Approximate values: calculated results with some random noise added.

If you need the segregation energy from the bulk for P for Si in the film (site 10, with 4 Ti and 4 Si as neighbours) at a contact of amorphous Ti0.50Si0.50 on Si, sample 6, approximate HSE06 with spin–orbit coupling gives -0.69 eV.
Density functional theory with approximate r²SCAN puts the vacancy formation energy for V_Rh-mediated Al_Rh diffusion in fcc Rh (Fm-3m) at 1.47 eV.
Approximate r²SCAN+rVV10 with HSE06 band edges electron barrier for tetragonal In (001) on top of tetragonal CuBSe2 (103) (remark: this method failed a lab check: a barrier's change between two metals on one substrate): 1.59 eV.
The approximate r²SCAN functional places the binding energy (positive if they attract) (Mg_Hf(+1) + H_i(+1) → Mg_Hf–H_i(+2)) for the magnesium–hydrogen complex (Mg_Hf–H_i) in monoclinic ordered Hf0.5Zr0.5O2 (Pc, an ordered alloy) (remark: the host may rearrange around Mg_Hf–H_i(+2); a lower state of Mg_Hf–H_i(+2) may be missing; the host may rearrange around Mg_Hf(+1); a lower state of Mg_Hf(+1) may be missing) at about 0.76 eV.
Checked the approximate r²SCAN top of the highest hop in which the guest moves for V_Hf-mediated Si_Hf diffusion in monoclinic HfO2 (P2_1/c, -4 charge state) and got 4.12 eV.
For a Σ5(310) Mo GB with O_Mo at the compressed site, the segregation energy per defect at the approximate r²SCAN level of theory is -2.5 eV.
Approximate r²SCAN predicts the top of the highest hop in which the guest moves for V_P-mediated As_P diffusion in zinc-blende GaP (F-43m, +1 charge state) to be about 2.2 eV.
The approximate r²SCAN functional places the energy relative to the main interface site (in place of Ga, in the interior of In0.25Ga0.75N) for Zn_Ga or Zn_In at the In0.25Ga0.75N/GaN(0001) interface (2.85×10¹⁴ per cm²) at -0.1 eV.
The approximate r²SCAN+rVV10 with HSE06 band edges functional places the electron barrier from the lower sheet into the upper for the HfS2/SnSe vdW heterojunction (remark: unreliable, as it has next to no gap) at -1.1 eV.
For magnesium substituted for germanium or silicon at the interface of Si0.5Ge0.5 grown on Si(111) (1.95×10¹⁴ per cm²) (remark: the alloy is an ordered stand-in), the approximate HSE segregation energy (from the interior of Si0.5Ge0.5) is 0.06 eV.
We consider Fe_Al or Fe_In at the In0.5Al0.5As/InP(001) interface (1.43×10¹⁴ per cm²), for which the approximate r²SCAN segregation energy (from the interior of InP) is about 0.0 eV.
For a system consisting of Si vacancy in HfSiO4 (I41/amd) (remark: v_Si(+2) can rearrange into a lower defect; the host may rearrange around v_Si(+2); v_Si(0) can rearrange into a lower defect; v_Si can rearrange into a lower defect), the approximate HSE transition level above valence band (+2/0) is about 0.1 eV.
Question: For the tin–vacancy complex (SnIn–VO) in bixbyite In2O3, what is the binding energy (positive if they attract) (between neutral defects) in approximate HSE? Answer: about 0.5 eV.
